Neural-network predictions for materials that may not exist (not simulated directly).

We ran ML-r2SCAN+rVV10 on GeSbSe4 (P-1) and found that its bulk modulus is 19.2 GPa.
We ran ML-r2SCAN on Pt5Sb (#65) and found that its bulk modulus is 225 GPa.
We ran ML-r2SCAN+rVV10 on Ni5MgAs4 (#164) and found that its bulk modulus is 133 GPa.
We ran ML-r2SCAN+rVV10 on Ni10Ga3Ce10Sb2Te3 (#160) and found that its bulk modulus is 79 GPa.